Estimates for ideal, clean interfaces

Task: estimate the surrogate r2SCAN+rVV10 result for P-6m2 WC(10-10) on Pnma LaLuO3(001) (remark: this method failed a lab check: work of separation).
Answer: ideal work of separation (W_sep) 1.75 J/m²

Q: What does surrogate r2SCAN+rVV10 give for the VN(100)/monoclinic Al2O3(100) interface (remark: this method failed a lab check: work of separation)?
A: The ideal work of separation (W_sep) is 2.03 J/m².